All values below are estimates from a machine-learned model of what the named method would give, not calculations or measurements. Some random noise has been added.

Density functional theory with surrogate HSE06 hybrid DFT puts the binding energy (positive if they attract) (between neutral defects) for a gallium–scandium defect pair (Ga(Si)–Sc(i)) in 4H-SiC (P63mc, #186) at 3.8 eV.
Using surrogate HSE06 hybrid DFT, we find that the association energy (neutral defects, positive means attraction) for Al on In's site next to W on In's site in bixbyite In2O3 (Ia-3) is 0.19 eV.
For a system consisting of interstitial lithium at the boundary between SiGe (110) and a film of TiSi<sub>2</sub> (remark: an idealized interface), the surrogate r2SCAN meta-GGA interface segregation energy (referenced to the dopant inside the semiconductor, negative if the best interface site attracts it) is -0.9 eV.
In this work, the binding energy (positive if they attract) (between neutral defects) for Ba on Ge's site next to interstitial Pt in diamond-cubic Ge (Fd-3m) at the surrogate HSE06 hybrid DFT level is 2.1 eV.
The surrogate r2SCAN meta-GGA value of the segregation energy (negative when the best interface site is more stable than a site inside the semiconductor) for the Ga_Ge substitutional defect at the Ge (100) face beneath a layer of Sn (remark: an idealized interface) is -0.3 eV.
The surrogate r2SCAN meta-GGA number for the work of adhesion (energy per area to part the interface into relaxed surfaces, leaving the impurity where the energy is lower) of Si<sub>2</sub>N<sub>2</sub>O (110) (sinoite structure) coated with Co (0001), with silicon at 1/2 monolayer coverage at the boundary (remark: not checked against measurements) is about 1.9 J m⁻².
The entry for the (Zn$_\text{i}$–Ta$_\text{i}$) defect complex in diamond cubic elemental silicon (#227) records the surrogate HSE06 hybrid DFT binding energy (positive if they attract) (between neutral defects) as 1.0 eV.
The value we adopt for the surrogate HSE06 hybrid DFT defect-pair binding energy of the nearest-neighbour configuration of an adsorbed gold atom and one antimony atom in place of a host S atom in single-layer WS<sub>2</sub> (remark: all defects neutral) is 1.0 eV.
With exchange and correlation described by surrogate HSE06 hybrid DFT, the association energy (neutral defects, isolated defects minus complex) for the Br–Na complex (Br(O)–Na(i)) in monoclinic Ga1 In1 O4 Zn1 (P2/m, monoclinic, atomically ordered alloy) is -0.75 eV.
The value we adopt for the surrogate HSE06 hybrid DFT E_bind (neutral defects, positive = bound) of a Co–Bi defect pair (Co_Si–Bi_Si) in Si is 1.66 eV.
The surrogate r2SCAN meta-GGA number for the interface segregation energy (referenced to the dopant inside the semiconductor, negative if the best interface site attracts it) of nitrogen at a site normally held by Si at the plane of contact between Nb<sub>3</sub>Sn (relaxed from COD 1523423) and Si (110) (remark: an idealized interface) is -3.1 eV.
In this work, the complex binding energy (neutral pair from neutral constituents, energy released on pairing) for carbon at an interstitial site paired with cobalt at an interstitial site in diamond-cubic Ge at the surrogate HSE06 hybrid DFT level is about 1.7 eV.
Evaluating the Eb for neutral pair from neutral constituents (positive = bound) for interstitial H next to interstitial Ru in h-BN (P63/mmc) with surrogate HSE06 hybrid DFT gives about 2.7 eV.
Surrogate HSE06 hybrid DFT binding energy of the added interstitial for interstitial zinc attached to the N2V complex in Si (remark: all defects neutral): 3.45 eV.
With the surrogate r2SCAN meta-GGA functional, the relaxed adhesion energy (work per area to split the interface, minimized over which surface keeps the impurity) for a film of TiAl (101) on Ti-terminated Ti<sub>5</sub>Si<sub>3</sub> (10-11) (Mn5Si3 structure) with sulfur at 6.6 atoms per nm² at the interface (remark: not checked against measurements) works out to about 1.70 J m⁻².
Estimated interface segregation energy (lowest-energy interface site minus semiconductor bulk site) for bismuth on the Si sublattice at the interface between Al and Si (110) (remark: an idealized interface) (surrogate r2SCAN meta-GGA): about -1.6 eV.
